# Estimates from a network trained on simulations for materials that may not exist

Au2Zn3Ru3 in P-3m1, No. 164 | ML-r²SCAN | density of states at the Fermi level 0.49 per eV per atom
La15Co in Pm-3m, No. 221 | ML-r²SCAN | Fermi-level density of states 1.3 per eV per atom
K2CdCl4 in I4/mmm, No. 139 | ML-r2SCAN+rVV10 | Debye temperature from the mean lattice vibrational frequency 234 K
TiTc8 in Fddd, No. 70 | ML-r²SCAN | absorptive part of the interband relative permittivity at 0.75 eV 79
Hf3TiIr2Pt4 in P-62m, No. 189 | ML-r²SCAN | wavelength of the dip in reflectivity 519 nm
Ti2Al5 in P4/mbm | ML-r²SCAN | phonon free energy at 600 K -79 meV atom⁻¹
LiCoSe2 in Ccce, No. 68 | ML-r2SCAN shifted to the HSE06 gap | index of refraction at 589 nm 4.4
ScPd2Si2 in I4/mmm, No. 139 | ML-r²SCAN | spectral extent of optical hyperbolicity 0.00 eV
Al3Sc(111) on NbSi2(11−21) (C40 structure) | ML-r2SCAN+rVV10 (remark: this method failed a lab check) | Young contact angle θY 35 deg
PdRe2O6 in P-31m | ML-r²SCAN | maximum on-site magnetic moment 1.0 μB
Zr3Fe4Sb2As2 in I-42m | ML-r²SCAN | energy separation between the two highest valence bands 0.00 eV
In5P3S3 in Pmm2, No. 25 | ML-HSE | optical polarizability 48 Å³ per formula unit